# Machine-learning estimates for real and hypothetical materials (not calculations)

compound, symmetry, functional, highest phonon frequency [cm-1]
orthorhombic CsMg4H9, #38, ML-DFT-r2SCAN, 1550